According to ML-DFT-r2SCAN, orthorhombic ScCo2CP [Cmcm] has a bulk modulus of 201 GPa.
According to ML-DFT-r2SCAN, gold dissolved at low concentration in tetragonal elemental tin [I41/amd] has a solution energy relative to the elemental solute of 0.14 eV.
At the ML-PBEsol+U level, monoclinic Ra2LaWO6 [P21/c] (remark: without LO-TO splitting) shows a highest phonon wavenumber at q = 0 (without LO–TO splitting) of 763 1/cm.
At the ML-r2SCAN+rVV10 level, P4/nmm LiOH(001) on F-43m ZnTe(110) (remark: this method failed a lab check) shows a W_sep of 0.14 J m⁻².
At the ML-DFT-r2SCAN level, a (101)-oriented surface of tetragonal BaAl4V2O12 [I4/m] (from the bulk band edges) shows an ionization energy of 6.50 eV.
At the ML-DFT-r2SCAN level, Ba3O2(PO4) [Imma] shows a bulk modulus of 61 GPa.
According to ML-HSE06 + spin-orbit coupling, AlAs0.9375P0.0625/In0.1875Al0.8125P on In0.3125Ga0.6875As(110) (remark: this method failed a lab check) has a valence band step from In0.1875Al0.8125P to AlAs0.9375P0.0625 of 0.23 eV.
According to ML-DFT-r2SCAN, orthorhombic Hf6V3Pd3C2 [Imm2] has a plasma frequency ωp of 1.76 eV.
According to ML-r2SCAN+rVV10, ML GaS contacted by HfN(100) has a work of separation without relaxation of 1.91 J m⁻².
At the ML-DFT-HSE06 level, monoclinic Ni2Pd3O8 [C2/m] shows an ε∞ of 7.15.
At the ML-r2SCAN+U level, tetragonal MoNb4O12 [I4/mmm] (remark: without LO-TO splitting) shows a highest phonon wavenumber at q = 0 (without LO–TO splitting) of 882 1/cm.
According to ML-r2SCAN+rVV10 with HSE06 band edges, ML GaSe contacted by ZrSiTe (remark: this method failed a lab check) has an n-type Schottky barrier of 1.56 eV.